Estimates, from a fitted model

Right, the ML-estimated bulk modulus K of Bi₂HfLi₆O₈ is 170 GPa. Right, the ML-estimated bulk modulus K of CdAl₂NaAs₃ is 56 GPa.